# Surrogate-model predictions for known or invented materials (not calculations)

Calculations on OPd4Zr5 [P4/mmm] with ML-r2SCAN yield a R_min at the reflectivity dip of 30.3 %.
Calculations on amorphous Si74N26 at 2.397 g/cm³ with ML-r²SCAN with HSE06's shift (remark: a learned potential made the glass; this method failed a lab check) yield an index of refraction at 633 nm of 3.56.
With ML-r²SCAN+rVV10 and r²SCAN, we obtain for HgB4As4Se [R3m] a largest piezoelectric shear constant d of 4.1 pC/N.
With ML-r2SCAN, we obtain for Ta2Ti7Al3Pd6 [R3] a theoretical density of 8.20 g/cm³.